Learned estimates of DFT results for known or invented materials.

Task: estimate the ML-r2SCAN with HSE06 band edges result for an antimony-on-tellurium substitution (SbTe) in Ca$_{2}$P$_{2}$Te$_{6}$ [P2$_{1}$/c, #14] (at the chemical potential limit most favorable to the defect) (remark: further charges may be stable).
Answer: formation energy with the Fermi level at midgap 1.1 eV